Neural-network predictions for real and hypothetical materials.

ML-DFT-r2SCAN predicts that Y8Te7 in #225 has a resistivity at 300 K of 93 μΩ cm.
ML-DFT-r2SCAN predicts that HfGaSiNi2Mo4 in #194 has a resistivity at 300 K of 76 μΩ cm.
ML-DFT-r2SCAN predicts that La2Cu3Ga5 in #99 has a resistivity at 300 K of 23.2 μΩ cm.
ML-DFT-r2SCAN gives Cu2AsSe in P63/mmc a resistivity at 300 K of 32.8 μΩ cm.